Machine-learning estimates, not calculations

When substitutional Ca on the Si sublattice diffusing with a Si vacancy in NiSi (Pnma) (orthorhombic) is calculated with ML-estimated r2SCAN, the diffusion barrier is 1.87 eV.
We ran ML-r2SCAN on vacancy-mediated Sn diffusion in Ge (Fd-3m) (diamond-cubic, on Ge's site, paired with a vacancy of Ge, charge 0) and found that its long-range migration barrier is 1.07 eV.
When Ga_As with a neighbouring V_As in charge state -1 in zinc-blende AlAs is calculated with ML-r2SCAN, the kinetic barrier to long-range diffusion is 2.64 eV.
We ran estimated r2SCAN on mobile interstitial Pt carrying total charge 0 in LiTaO3 (R3c) (rhombohedral) and found that its migration enthalpy is 1.24 eV.
We ran ML-estimated r2SCAN on Fe on Si moving with a neighbouring V_Si, q = 0 in 3C-SiC and found that its migration barrier is 4.88 eV.
We ran surrogate HSE06 on Ga substituting Si and migrating via a Si vacancy with charge +1 in silicon and found that its kinetic barrier to long-range diffusion is 1.49 eV.
When the interstitial Ca atom carrying total charge +2 in YF3 (orthorhombic) is calculated with ML-estimated HSE06, the long-range migration barrier is 1.74 eV.
When Ta_int, q = +1 in BAs (F-43m) (zinc-blende) is calculated with ML-estimated HSE06, the migration barrier is 2.75 eV.
We ran ML-predicted r2SCAN on Ge substituting Sn and migrating via a Sn vacancy with charge -4 in SnO2 (rutile) and found that its migration barrier is 2.47 eV.
When vanadium migration by the interstitial mechanism in Ga2O3 (C2/m) (β-phase, charge +5) is calculated with ML-HSE06, the migration barrier is 1.17 eV.
We ran ML-estimated HSE06 on Sr on Zn moving with a neighbouring V_Zn, q = -2 in ZnS (F-43m) (zinc-blende) and found that its diffusion barrier is 1.71 eV.
We ran ML-r2SCAN on K_Ga bound to a nearest-neighbour Ga vacancy, q = -5 in GaP (F-43m) (zinc-blende) and found that its migration barrier is 2.31 eV.
We ran estimated HSE06 on the Zr_Ca-V_Ca pair in charge state 0 in CaF2 (Fm-3m) (fluorite-type) and found that its rate-limiting migration barrier is 2.91 eV.
We ran ML-HSE06 on Ag on interstitial sites carrying total charge +2 in bixbyite In2O3 and found that its migration barrier is 0.73 eV.
When Co on interstitial sites [+3] in ZnO (P63mc) (wurtzite) is calculated with estimated r2SCAN, the migration barrier is 1.21 eV.
We ran ML-r2SCAN on Sr on the Ga site paired with a Ga vacancy, q = -4 in GaN (P63mc) (wurtzite) and found that its migration barrier is 2.57 eV.